Estimates, from a fitted model

ML-estimated energy of formation [eV per atom]
Rb2CeTlF6 = -3.26
Mg2O6W = -2.54
SmNi4Ge = -0.50
Ta0.92Zr0.08C0.996 = -0.75
RbReS4 = -0.68
Na3AlN2 = -0.61
K2NbO8 = -1.48
BrN2O = 0.21